Estimated by a model fitted to DFT

monoclinic gallium oxide, Mo_Ga–Ga_i center | surrogate HSE06 | binding energy (positive if they attract) (Mo_Ga(0) + Ga_i(+2) → Mo_Ga–Ga_i(+2)) 0.87 eV
diamond cubic Si in Fd-3m, Te on Si's site next to Ti on Si's site | ML-predicted HSE06 (remark: shallow levels aren't counted) | transition level above valence band (+1/0) 0.88 eV
aluminum nitride, La_Al–Y_Al center | ML-estimated HSE06 (remark: shallow levels aren't counted) | transition level above valence band (+1/0) 0.58 eV
HZO in Pc, No. 7, Mn_Hf–N_O center, an ordered alloy | ML-HSE06 | binding energy (positive if they attract) (Fermi level at the conduction band's bottom) -0.63 eV
gallium nitride, complex of an iron atom occupying a gallium lattice site and vanadium in an interstitial position | ML-predicted HSE06 | binding energy (positive if they attract) (Fe_Ga(0) + vanadium_i(+1) → Fe_Ga–vanadium_i(+1)) 1.3 eV
m-zirconia, N_O–O_i center | ML-estimated HSE06 | binding energy (positive if they attract) (between neutral defects) 1.33 eV
ferroelectric orthorhombic hafnium oxide, Fe_Hf–P_O center | ML-predicted HSE06 | binding energy (positive if they attract) (between neutral defects) 2.74 eV
zinc telluride, nitrogen hopping between interstitial positions, -2 charge state | estimated r2SCAN | migration barrier 1.08 eV
zinc selenide, sulfur hopping between interstitial positions, +1 charge state | ML-estimated r2SCAN | migration barrier 0.63 eV
zinc oxide, N_O–Te_O center | ML-HSE06 | binding energy (positive if they attract) (N_O(0) + Te_O(+1) → N_O–Te_O(+1)) 1.22 eV
indium phosphide, Sb_In–Cu_i center | ML-estimated HSE06 | binding energy (positive if they attract) (Sb_In(+1) + Cu_i(+1) → Sb_In–Cu_i(+2)) -0.26 eV
corundum (alumina), Br_O–Fe_Al center | ML-HSE06 (remark: shallow levels aren't counted) | transition level above valence band (+2/+1) 0.81 eV
zircon (ZrSiO4), Cd_Zr–Sn_Zr center | ML-predicted HSE06 | binding energy (positive if they attract) (Cd_Zr(-1) + Sn_Zr(0) → Cd_Zr–Sn_Zr(-1)) 0.11 eV
bcc tantalum, vacancy-mediated barium diffusion on the tantalum sublattice | ML-predicted r2SCAN | migration barrier 1.42 eV
germanium, vacancy-mediated copper diffusion on the germanium sublattice, +2 charge state | estimated r2SCAN | migration barrier 0.86 eV
C in Fd-3m, P on C's site next to interstitial H | ML-HSE06 | binding energy (positive if they attract) (between neutral defects) 2.38 eV
zinc blende boron arsenide, niobium hopping between interstitial positions, neutral | surrogate r2SCAN | migration barrier 2.71 eV
A-lanthanum oxide, K_La–Re_La center | estimated HSE06 (remark: shallow levels aren't counted) | transition level below conduction band (+1/0) 3.22 eV
IGZO in P2/m, No. 10, P_Zn–Sc_In center, an ordered alloy | ML-estimated HSE06 | binding energy (positive if they attract) (between neutral defects) 0.13 eV
rhombohedral LaAlO3 in R-3c, Ga on Al's site next to Ta on Al's site | estimated HSE06 (remark: shallow levels aren't counted) | transition level above valence band (+2/+1) 4.45 eV
α-quartz germanium dioxide, silver hopping between interstitial positions, neutral | ML-r2SCAN | migration barrier 0.19 eV
β-silicon nitride, O_N–Cr_i center | estimated HSE06 | binding energy (positive if they attract) (O_N(-3) + Cr_i(0) → O_N–Cr_i(-3)) 1.93 eV
4H-silicon carbide, Cl_C–Cl_C center | ML-HSE06 | binding energy (positive if they attract) (between neutral defects) 1.17 eV
sinoite (disilicon dinitride oxide), Nb_Si–Zr_Si center | ML-predicted HSE06 | binding energy (positive if they attract) (Nb_Si(+1) + Zr_Si(0) → Nb_Si–Zr_Si(+1)) 0.28 eV